Machine-learning estimates, not calculations

* alpha-quartz GeO2 (P3121), Al on Ge's site next to Sc on Ge's site: ML-HSE06 hybrid DFT (remark: shallow levels aren't counted) transition level below conduction band (-1/-2) 2.36 eV
* GaN (gallium(III) nitride), Li_{Ga}–Cu_{Ga} center: ML-HSE06 hybrid DFT (remark: shallow levels aren't counted) transition level below conduction band (-1/-2) 1.91 eV
* hexagonal La2O3 (P-3m1), N on O's site next to interstitial Cr: surrogate HSE06 hybrid DFT (remark: shallow levels aren't counted) transition level below conduction band (-1/-2) 0.28 eV
* AlN (aluminium nitride), V_{N}–P_{N} center: estimated HSE06 hybrid DFT (remark: shallow levels aren't counted) transition level below conduction band (-1/-2) 0.22 eV
* α-quartz silicon dioxide (P3_221), O_{i}–B_{Si} center: ML-HSE06 hybrid DFT (remark: shallow levels aren't counted) transition level below conduction band (+1/0) 6.55 eV
* baddeleyite (zirconium oxide), Ni_{Zr}–Cl_{O} center: surrogate HSE06 hybrid DFT (remark: shallow levels aren't counted) transition level below conduction band (+3/+1) 4.62 eV